Surrogate-model predictions

Formula  Space group  Case  Theory  Result
HfSiO4  I41/amd  Mo migration by the interstitial mechanism, zircon-type, charge +4  estimated DFT (r2SCAN)  migration barrier 1.17 eV
CdTe  -  Te–Be defect pair (Te_i–Be_Cd)  surrogate hybrid DFT (HSE06)  E_bind (positive means attraction) for neutral defects 0.4 eV